Gd on Hg's site in Mg3Zn8Hg3Se14 [Cc] was studied in ML-HSE06 (remark: further charges may be stable; 4f levels left out), where its donor level (1+/0) above Ev equals 1.95 eV.

Within ML-r2SCAN, NiTi₆Te₂ [P6̄2m] is found to have a bare plasma frequency ωpl of 2.43 eV.

amorphous Hf76Pb16Si8 oxide was studied in ML-r2SCAN+rVV10 (remark: a learned potential made the glass), where its ΔE_form equals -3.38 eV atom⁻¹.

Within ML-r2SCAN+rVV10, C₄H₉NaO₇ [P1̄] is found to have an incompressibility of 25.8 GPa.